According to ML-HSE06 hybrid DFT, cubic La$_2$O$_6$SbW in Fm$\bar{3}$m, no. 225 has a predicted energy band gap of 0.37 eV.